ML-r2SCAN+U and HSE06 predicts that AlTaSbO6 (space group P4_2nm) has a peak electromechanical coupling k² of the shear thickness mode of 0.4 %.
ML-DFT (r2SCAN) predicts that SrLaMgSi2O7 (space group P2_1) has a peak electromechanical coupling k² of the shear thickness mode of 1.7 %.